Surrogate-model predictions for real and hypothetical materials

compound, space group, case, functional, remark, result
Ba5Ce2Al4Ag4S17, C2/m, -, ML-HSE06 hybrid DFT, -, ΔE_f -1.6 eV/atom
"amorphous Fe–Si (61 at.% Fe and 39 at.% Si, 2.895 g/cm3)", -, -, ML-r2SCAN meta-GGA, a learned potential made the glass, static relative permittivity 16
bilayer Ni2AuS3, -, -, ML-r2SCAN+rVV10, this method failed a lab check, separation work 0.45 J m⁻²
La2ScAlO6, #14, "Te_{Sc} center, under the most favorable growth conditions for the defect", ML-r2SCAN with HSE06 band edges, further charges may be stable, formation energy with the Fermi level at midgap 2.1 eV
MnCoSi, #62, "Co–Mn antisite pair, charge: 0", ML-r2SCAN meta-GGA, -, ΔE for site exchange of a nearby atom pair 1.5 eV
Pnnm NiSb2(101) on Fm-3m ZrC(100), -, -, ML-r2SCAN+rVV10, this method failed a lab check, interface separation energy 1.4 J m⁻²
Nd2(CN2)3, C2/m, -, ML-r2SCAN+rVV10, -, shear modulus G 37 GPa
β-Ga1.75Al0.25O3/β-Al0.75In0.5Ga0.75O3 grown on β-Al1.25Ga0.75O3(001), -, -, an ML model of a dielectric-dependent hybrid+SOC, this method failed a lab check, valence band offset E_v(β-Al0.25Ga1.75O3) − E_v(β-Al0.75In0.5Ga0.75O3) -0.2 eV
Er2Ir3Sn5, Cmc21, (010) surface, ML-DFT (PBEsol), -, surface energy 1.1 J m⁻²
"crystalline Mo3TiN4/a-ZrO2, with 7 O/nm² at the interface", -, -, ML-r2SCAN meta-GGA, a learned potential made the glass; this method failed a lab check, gate electrode EWF 5.3 eV
SbSSe2, #1, -, ML-r2SCAN meta-GGA, -, bulk modulus 9 GPa
I4/mmm Ca4Bi2O(001) on Fm-3m SnF3(100), -, -, ML-r2SCAN+rVV10, this method failed a lab check, interface separation energy 0.9 J m⁻²
AlP0.25Sb0.75/In0.8125Al0.1875As0.5625Sb0.4375 on In0.5625Ga0.4375As(001), -, -, ML-HSE06+SOC, this method failed a lab check, valence band offset E_v(AlP0.25Sb0.75) − E_v(In0.8125Al0.1875As0.5625Sb0.4375) -0.4 eV
"amorphous Cu–Mg–Ni (66 at.% Cu, 20 at.% Mg and 14 at.% Ni)", -, -, ML-r2SCAN meta-GGA, a learned potential made the glass, ΔE_form 0.0 eV/atom
amorphous CaTaSiOx (Ca:Ta:Si = 65:31:4), -, -, ML-r2SCAN+rVV10, a learned potential made the glass, volumetric mass density 4.9 g cm⁻³
HfCu3Sn4Pd2, R-3m, (10-11) surface, ML-r2SCAN meta-GGA, -, work function φ 4.5 eV
Au2In, I4/mcm, (112) surface, ML-r2SCAN meta-GGA, -, surface energy 0.6 J m⁻²
Sn0.125Si0.875/Ga0.125Al0.875As grown on Sn(110), -, -, ML-HSE06+SOC, this method failed a lab check, valence band offset E_v(Si0.875Sn0.125) − E_v(Al0.875Ga0.125As) 0.5 eV
Y2NiSn10, #139, "Vac_{Sn} migration, path: the easiest", ML-r2SCAN on a learned potential's paths, -, E_mig 0.3 eV
C6H6MnN4S2, #42, -, ML-r2SCAN meta-GGA, -, shear modulus G 6 GPa
CaMnO3(010)/RbI(100) heterojunction, -, -, ML-r2SCAN+rVV10 with HSE06 band edges, -, valence band offset E_v(CaMnO3) − E_v(RbI) -1.1 eV
K3AsNb2O6F6 (001) surface, #7, -, ML-r2SCAN meta-GGA, -, ionization energy 6.3 eV
Ba3Sr2ZnInRu3O15, #8, -, ML-r2SCAN meta-GGA, -, electron band mass 5 m_e
YCo5 on GaN(0001), -, -, ML-r2SCAN with HSE06 band edges, this method failed a lab check, electron barrier height 1.2 eV